Surrogate-model predictions

crystal & symmetry & case & method & remark & result \\
\hline
monoclinic HfO2 & #14 & migration of the S interstitial, monoclinic, q = 0 & surrogate DFT-HSE06 & - & migration barrier 1.89 eV \\
GaN & - & gallium divacancy (VGa–VGa) & ML-estimated DFT-HSE06 & shallow levels aren't counted & (+1/0) CTL above the VBM 0.5 eV \\
wurtzite AlN & P63mc & Be on Al's site next to interstitial Li & ML-DFT-HSE06 & shallow levels aren't counted & (+1/0) CTL above the VBM 0.29 eV \\
4H-SiC & #186 & Pd–C complex (PdSi–CSi) & ML-predicted DFT-HSE06 & - & binding energy (positive means attraction) for neutral defects 0.38 eV \\
wurtzite BeO & P63mc & Ga on Be's site next to Ta on Be's site & estimated DFT-HSE06 & shallow levels aren't counted & (+2/0) CTL above the VBM 6.09 eV \\
InP & - & Be–O complex (Be_i–O_P) & surrogate DFT-HSE06 & - & binding energy (positive means attraction) for O_P[0] + Be_i[+2] + e⁻ → (O_P-Be_i)[+1] 1.34 eV \\
cubic In2O3 & - & N–Cl complex (NO–ClO) & surrogate DFT-HSE06 & shallow levels aren't counted & (+4/+3) CTL above the VBM 0.82 eV \\
trigonal SiO2 & #154 & migration of the F interstitial, α-quartz, q = +1 & surrogate DFT-HSE06 & - & migration barrier 1.68 eV \\
cubic Y2O3 & #206 & migration of the Cd interstitial, bixbyite, q = +2 & ML-predicted DFT-r2SCAN & - & migration barrier 0.97 eV \\
rhombohedral Al2O3 & #167 & migration of the Cu interstitial, corundum, q = 0 & estimated DFT-r2SCAN & - & migration barrier 1.45 eV \\
MgO & Fm-3m & Cu on Mg's site next to P on O's site & surrogate DFT-HSE06 & - & binding energy (positive means attraction) for Cu_Mg[0] + P_O[0] → (Cu_Mg-P_O)[0] 1.48 eV \\
monoclinic ZrO2 & P21/c & K on Zr's site next to a vacancy of Zr & ML-DFT-HSE06 & - & binding energy (positive means attraction) for K_Zr[−3] + V_Zr[−4] → (K_Zr-V_Zr)[−7] -0.98 eV \\
hexagonal La2O3 & - & Sc–C complex (ScLa–CLa) & ML-predicted DFT-HSE06 & - & binding energy (positive means attraction) for C_La[+1] + Sc_La[0] → (C_La-Sc_La)[+1] 0.5 eV \\
zinc-blende GaAs & F-43m & Ti on Ga's site next to interstitial vanadium (V, which isn't a vacancy) & estimated DFT-HSE06 & - & binding energy (positive means attraction) for Ti_Ga[0] + vanadium_i[+1] → (Ti_Ga-vanadium_i)[+1] 0.4 eV \\
rutile GeO2 & #136 & Ni–P complex (Ni_i–P_O) & ML-DFT-HSE06 & - & binding energy (positive means attraction) for P_O[−1] + Ni_i[0] → (P_O-Ni_i)[−1] 0.72 eV \\
β-Ga2O3 & C2/m & La on Ga's site next to interstitial F & estimated DFT-HSE06 & - & binding energy (positive means attraction) for Fermi level at the host's own trapped hole's level 0.54 eV \\
sphalerite (ZnS) & - & Sc–Al complex (ScZn–AlZn) & surrogate DFT-HSE06 & - & binding energy (positive means attraction) for Al_Zn[+1] + Sc_Zn[−1] → (Al_Zn-Sc_Zn)[0] 0.57 eV \\
Si & - & Co–Se complex (Co_i–Se_Si) & ML-estimated DFT-HSE06 & shallow levels aren't counted & (+1/0) CTL above the VBM 1.02 eV \\
h-BN & #194 & Na–C complex (Na_i–C_B) & surrogate DFT-HSE06 & - & binding energy (positive means attraction) for Fermi energy at the conduction band edge 1.72 eV \\
CuAu-I ordered InGaAs2 & P-4m2 & In on Ga's site next to O on As's site, an ordered alloy & estimated DFT-HSE06 & - & binding energy (positive means attraction) for neutral defects 0.46 eV \\
ZnO & - & Nb–C complex (NbZn–CO) & ML-DFT-HSE06 & - & binding energy (positive means attraction) for C_O[0] + Nb_Zn[+1] → (C_O-Nb_Zn)[+1] 1.79 eV \\
beta-Si3N4 & - & Zr–O complex (ZrSi–ON) & ML-predicted DFT-HSE06 & shallow levels aren't counted & (−1/−3) CTL below the CBM 1.14 eV \\
cassiterite (SnO2) & - & W–Ga complex (WSn–GaSn) & surrogate DFT-HSE06 & - & binding energy (positive means attraction) for Fermi energy at the conduction band edge 0.5 eV \\
C & Fd-3m & Si on C's site next to interstitial K & ML-estimated DFT-HSE06 & - & binding energy (positive means attraction) for Si_C[0] + K_i[+1] → (Si_C-K_i)[+1] -0.19 eV \\
HfZrO4 & Pc & Mn migration by the interstitial mechanism, ordered ferroelectric, charge +2 & estimated DFT-r2SCAN & - & migration barrier 2.42 eV \\
monoclinic InGaZnO4 & #10 & F–Ag complex (F_i–Ag_Ga), ordered mixed crystal & ML-predicted DFT-HSE06 & - & binding energy (positive means attraction) for Ag_Ga[0] + F_i[−1] → (Ag_Ga-F_i)[−1] 1.05 eV \\